ML estimates (not calculations):

Task: estimate the ML-DFT (r2SCAN) result for CrIn$_7$Fe$_9$Ir$_3$ [No. 221].
Answer: volume-normalised absorption cross-section of a small spherical particle in water over 400–700 nm 16.3 μm²/μm³

Q: What does ML-r2SCAN and r2SCAN+rVV10 give for CdGaPSe [No. 1]?
A: The maximum polar LO phonon wavenumber is 378 cm^-1.

Task: estimate the ML-r2SCAN+U result for Cl$_2$W$_2$O$_9$ [No. 36].
Answer: Young's modulus E 57 GPa

Q: What does ML-DFT (r2SCAN) give for Ti$_2$NbCu [No. 131]?
A: The absolute value of the spin polarization at E$_F$ is 1.1 %.